{"compound": "Zr4Bi2N", "space_group": "P4/nmm", "method": "ML-r2SCAN meta-GGA", "ε_2 at 1.25 eV excluding the intraband (Drude) term": 23.9}
{"compound": "NaFe8AgO13", "space_group": "P4/mbm", "method": "ML-r²SCAN+U", "net magnetic moment μ [μB/atom]": 0.002}